Estimates, from a fitted model

# ML-estimated refractive index n; ML-estimated highest Raman-active frequency [cm⁻¹]; ML-estimated formation enthalpy [eV/atom]; ML-estimated coefficient of linear thermal expansion [10⁻⁶/K]; ML-estimated melting point [K]
BaLa3P3O13 | 1.8, 1000, -3.43, 9.5, 1822
barium nitride | 3.0, 440, -0.67, 16.0, 1203
K2NdO12P3Zr (space group P213) | 1.7, 1200, -3.03, 9.3, 1593
Tl2Mn2(CrO4)3 | 2.4, 880, -1.80, 8.7, 1291
Er2Bi5I21 | 2.8, 170, -0.69, 26.9, 738
TaAg3O4 | 2.3, 740, -1.40, 12.7, 1237
CsInPtO4 | 2.1, 690, -1.41, 12.0, 1498
Fe(AsO3)2 | 2.0, 760, -1.52, 7.7, 1281
RbAg(CAs)2 (space group P-31c) | 2.1, 1500, 0.35, 23.5, 699
Mg4H3Ru2O3F13 | 1.5, 1500, -2.62, 12.8, 1030
PrFeOS2 | 2.9, 520, -1.93, 12.2, 1510
CaCl3 (space group P63/mcm) | 1.6, 320, -2.12, 25.6, 679
scandium tribromide | 2.0, 280, -1.99, 23.6, 1009
FeSnNbO6 | 2.3, 810, -2.24, 5.9, 1708
Si2Ni6AlF7O8 | 1.7, 950, -2.43, 10.9, 1596
Ba5TeSe4 | 2.3, 130, -2.27, 14.2, 2033